At the ML-r²SCAN level, largely disordered PbTa on an a-HfO2 substrate (remark: a learned potential made the glass; this method failed a lab check) shows a WF_eff of 4.01 eV.
At the ML-r²SCAN+rVV10 with HSE06 band edges level, Cr(110) on MgTiO3(0001) shows an electron Schottky barrier of 0.70 eV.